ML-r2SCAN gives rhombohedral Cs₆SnGe₂Te₇ (R3, #146) an ionic dielectric constant ε_ion of 4.33. ML-r2SCAN predicts that CuCo2S4 (Fd-3m) has an ε′(633 nm) of 9.5.